Crystal, Method, Remark, Formation energy [eV per atom]
"melt-quenched amorphous B₂O₃-MgO-ZrO₂ (29.3 mol% MgO and 8.1 mol% ZrO₂, balance B₂O₃)", ML-r²SCAN+rVV10, a learned potential made the glass, -2.68
amorphous Hf85Cr15 oxynitride with 26% N, ML-r²SCAN+rVV10, a learned potential made the glass, -3.01
amorphous Bi65Ti18Nb17 oxide, ML-r²SCAN+rVV10, a learned potential made the glass, -2.05
amorphous Ti67C33 at 2.130 g/cm³, ML-r²SCAN+rVV10, a learned potential made the glass, -0.35
"melt-quenched amorphous SiO₂-MgO-Al₂O₃ (22.2 mol% MgO and 5.8 mol% Al₂O₃, balance SiO₂)", ML-r²SCAN+rVV10, a learned potential made the glass, -2.99
a-Fe₅₅Co₃₆B₉, ML-r²SCAN, a learned potential made the glass, 0.05
amorphous Si67P20Ba7Na6 oxide, ML-r²SCAN+rVV10, a learned potential made the glass, -2.84
amorphous Si68La32 oxide, ML-r²SCAN+rVV10, a learned potential made the glass, -3.26